* NpTe$_{3}$ [#63]: ML-r2SCAN+rVV10 resistivity times mean free path along best axis 13.6 ×10⁻¹⁶ Ω m²
* AmRbSe$_{2}$S$_{2}$ [#187]: ML-r2SCAN+rVV10 wavelength (dip in reflectance) 600 nm